1. interface of PbHfO3 with Sr0.5Ba0.5HfO3 on SrHf0.5Sn0.5O3(001): an ML model of a dielectric-dependent hybrid + SOC (remark: this method failed a lab check) hole barrier from the first layer into the second 1.2 eV